These calculated values have been blurred a little, so none is exact

| crystal | space group | case | theory | result |
|---|---|---|---|---|
| 2H-MoS2 | P63/mmc | F on S's site next to a vacancy of S | approximate DFT-HSE06 | transition level above valence band (0/-1) 0.9 eV |
| m-ZrO₂ | - | Ge_Zr–Hf_Zr | approximate DFT-HSE06 | transition level above valence band (+1/0) 0.46 eV |